Machine-learning estimates, not calculations

When P63/mcm Hf5Si3(0001) on P63/m LaBr3(10-10) is calculated with ML-predicted r2SCAN+rVV10 (remark: this method failed a lab check: work of separation), the work of separation is 1 J/m2.